Estimated by a model fitted to DFT

| Crystal | Method | Remark | Work of separation W_sep [J m⁻²] |
|---|---|---|---|
| calcium(111) bonded to yttrium hexaboride (111) | estimated r²SCAN+rVV10 | this method has passed no lab check, and failed one on pairs that react | 1.7 |